Crystal, Space group, Theory, Hole effective mass m_p* [mₑ]
trigonal H2Mg5O6, No. 164, ML-r2SCAN+rVV10, 3.0
monoclinic CaCsPS4, No. 11, ML-r2SCAN+rVV10, 1.5